Surrogate-model predictions

Compound	Symmetry	Case	Functional	Remark	Result
sapphire (Al2O3)	-	iron incorporated on the aluminum sublattice paired with sodium incorporated on the aluminum sublattice	ML-predicted DFT-HSE06	shallow levels aren't counted	(-2/-3) thermodynamic transition level above the valence band edge 5.34 eV
wurtzite AlN	P63mc	Zn on Al's site next to interstitial N	surrogate DFT-HSE06	shallow levels aren't counted	(+1/0) thermodynamic transition level above the valence band edge 1.23 eV
MgO	Fm-3m	La on Mg's site next to Te on O's site	ML-predicted DFT-HSE06	shallow levels aren't counted	(+2/+1) thermodynamic transition level above the valence band edge 1.21 eV
low quartz (SiO2)	-	rhenium incorporated on the silicon sublattice paired with sulfur incorporated on the oxygen sublattice	ML-DFT-HSE06	shallow levels aren't counted	(+2/+1) thermodynamic transition level above the valence band edge 1.86 eV
cubic Y2O3	Ia-3	P on Y's site next to a vacancy of Y	ML-estimated DFT-HSE06	shallow levels aren't counted	(-3/-5) thermodynamic transition level above the valence band edge 5.54 eV
cubic C	Fd-3m, no. 227	substitutional oxygen paired with interstitial lithium	ML-DFT-HSE06	shallow levels aren't counted	(+2/+1) thermodynamic transition level above the valence band edge 0.21 eV
baddeleyite (ZrO2)	-	tin incorporated on the zirconium sublattice paired with tantalum incorporated on the zirconium sublattice	estimated DFT-HSE06	shallow levels aren't counted	(+1/-1) thermodynamic transition level above the valence band edge 4 eV
4H-SiC	P63mc	Nb on Si's site next to a vacancy of Si	ML-DFT-HSE06	shallow levels aren't counted	(0/-1) thermodynamic transition level above the valence band edge 1.62 eV
2H-MoS2	P63/mmc, no. 194	beryllium incorporated on the molybdenum sublattice paired with oxygen incorporated on the sulfur sublattice	ML-predicted DFT-HSE06	shallow levels aren't counted	(-1/-2) thermodynamic transition level above the valence band edge 0.61 eV
rutile GeO2	P42/mnm	La on Ge's site next to Ti on Ge's site	surrogate DFT-HSE06	shallow levels aren't counted	(+1/0) thermodynamic transition level above the valence band edge 0.51 eV
β-Ga2O3	-	calcium incorporated on the gallium sublattice paired with tungsten incorporated on the gallium sublattice	ML-DFT-HSE06	shallow levels aren't counted	(+1/0) thermodynamic transition level above the valence band edge 2.79 eV
cubic BN	-	silver incorporated on the boron sublattice paired with gallium incorporated on the boron sublattice	estimated DFT-HSE06	shallow levels aren't counted	(+1/0) thermodynamic transition level above the valence band edge 0.41 eV
monoclinic InGaZnO4	P2/m, no. 10	calcium incorporated on the zinc sublattice paired with the oxygen self-interstitial, alloy with ordered site occupancy	ML-estimated DFT-HSE06	shallow levels aren't counted	(+2/+1) thermodynamic transition level above the valence band edge 0.28 eV
sinoite (Si2N2O)	-	germanium incorporated on the silicon sublattice paired with an oxygen-on-nitrogen antisite defect	ML-predicted DFT-HSE06	shallow levels aren't counted	(-1/-3) thermodynamic transition level above the valence band edge 6.51 eV
zinc blende SiGe	-	palladium incorporated on the silicon sublattice paired with interstitial carbon, alloy with ordered site occupancy	ML-predicted DFT-HSE06	shallow levels aren't counted	(+1/0) thermodynamic transition level above the valence band edge 0.01 eV
bixbyite In2O3	-	calcium incorporated on the indium sublattice paired with copper incorporated on the indium sublattice	ML-predicted DFT-HSE06	shallow levels aren't counted	(0/-1) thermodynamic transition level above the valence band edge 1.08 eV
fluorite CaF2	-	arsenic incorporated on the calcium sublattice paired with interstitial chlorine	ML-predicted DFT-HSE06	shallow levels aren't counted	(+3/+2) thermodynamic transition level above the valence band edge 1.59 eV
hexagonal GaN	-	interstitial beryllium paired with interstitial hydrogen	ML-DFT-HSE06	shallow levels aren't counted	(+3/+1) thermodynamic transition level above the valence band edge 1.44 eV
tetragonal SrTiO3	-	aluminum incorporated on the strontium sublattice paired with copper incorporated on the titanium sublattice	estimated DFT-HSE06	shallow levels aren't counted	(0/-1) thermodynamic transition level above the valence band edge 1.38 eV
rhombohedral LaAlO3	R-3c	Cd on La's site next to Mg on Al's site	estimated DFT-HSE06	shallow levels aren't counted	(-1/-2) thermodynamic transition level above the valence band edge 0.81 eV
polar orthorhombic HfO2	Pca21, no. 29	interstitial hydrogen paired with interstitial nickel	ML-DFT-HSE06	shallow levels aren't counted	(-1/-3) thermodynamic transition level above the valence band edge 5.46 eV
Si-I	-	substitutional arsenic paired with interstitial vanadium	ML-DFT-HSE06	shallow levels aren't counted	(+2/+1) thermodynamic transition level above the valence band edge 0.54 eV
cubic ZnTe	F-43m, no. 216	nitrogen incorporated on the tellurium sublattice paired with interstitial manganese	surrogate DFT-HSE06	shallow levels aren't counted	(+1/0) thermodynamic transition level above the valence band edge 0.64 eV
Cu2O	Pn-3m	Ba on Cu's site next to Zr on Cu's site	ML-predicted DFT-HSE06	shallow levels aren't counted	(+2/+1) thermodynamic transition level above the valence band edge 1.22 eV